ML-r²SCAN+rVV10 predicts that boron-carbon glass (89 at.% B and 11 at.% C, ρ = 2.487 g/cm³) (remark: a learned potential made the glass) has an elastic modulus of 389 GPa. ML-r²SCAN+rVV10 gives antimony-tellurium-selenium glass (26 at.% Sb, 56 at.% Te and 18 at.% Se) (remark: a learned potential made the glass) an elastic modulus of 20 GPa. ML-r2SCAN gives hafnium-zirconium-nickel glass (57 at.% Hf, 38 at.% Zr and 5 at.% Ni) (remark: a learned potential made the glass; the modulus is about 15% above a fully relaxed glass's) an elastic modulus of 76 GPa. ML-r²SCAN+rVV10 predicts that Si28.2Mg14.5O29.8N27.5 glass (remark: a learned potential made the glass) has an elastic modulus of 153 GPa. ML-r²SCAN+rVV10 gives tantalum-boron-nitrogen glass (44 at.% Ta, 46 at.% B and 10 at.% N, ρ = 2.727 g/cm³) (remark: a learned potential made the glass) an elastic modulus of 380 GPa. ML-r²SCAN+rVV10 predicts that Si30.2Ba8.1Y4.2O23N34.5 glass (remark: a learned potential made the glass) has an elastic modulus of 112 GPa. ML-r²SCAN+rVV10 gives amorphous Te41B40Si19 oxide (remark: a learned potential made the glass) an elastic modulus of 46 GPa. ML-r2SCAN predicts that hafnium-boron glass (38 at.% Hf and 62 at.% B) (remark: a learned potential made the glass; the modulus is about 15% above a fully relaxed glass's) has an elastic modulus of 235 GPa. ML-r²SCAN+rVV10 gives Ta-Y-La-O glass (cation ratio Ta:Y:La = 64:24:12) (remark: a learned potential made the glass) an elastic modulus of 95 GPa. ML-r²SCAN+rVV10 predicts that amorphous Zn84Ga11Sn5 oxide (remark: a learned potential made the glass) has an elastic modulus of 94 GPa. ML-r²SCAN+rVV10 gives hafnium-silicon-arsenic-selenium glass (16 at.% Hf, 15 at.% Si, 24 at.% As and 45 at.% Se) (remark: a learned potential made the glass) an elastic modulus of 29 GPa. ML-r²SCAN+rVV10 gives Si23.1Ca19.7O40.1N17.2 glass (remark: a learned potential made the glass) an elastic modulus of 96 GPa. ML-r²SCAN+rVV10 gives Nb-Si-W-O glass (cation ratio Nb:Si:W = 74:20:6) (remark: a learned potential made the glass) an elastic modulus of 57 GPa. ML-r²SCAN+rVV10 predicts that B-La-Ta-Si-O glass (cation ratio B:La:Ta:Si = 66:13:11:10) (remark: a learned potential made the glass) has an elastic modulus of 52 GPa. ML-r²SCAN+rVV10 gives germanium-arsenic-tellurium glass (4 at.% Ge, 62 at.% As and 34 at.% Te) (remark: a learned potential made the glass) an elastic modulus of 23 GPa. ML-r²SCAN+rVV10 gives Si19.7Ca14.5Al6O53.9N6 glass (remark: a learned potential made the glass) an elastic modulus of 85 GPa.